Properties predicted by machine learning for known or invented materials.

| Formula | Space group | Theory | Cohesive energy Ec [eV per atom] |
|---|---|---|---|
| ordered Ti₁.₅Hf₀.₅N | I4/mmm | ML-DFT (r2SCAN) | 6.40 |
| O9 P3 Ru1 | Cc | ML-DFT (r2SCAN) | 5.21 |
| Ag4 Ca1 Ti2 | P4₂/mnm | ML-DFT (r2SCAN) | 3.36 |
| Ag3 Ba6 N1 | P2₁/c | ML-DFT (r2SCAN) | 2.84 |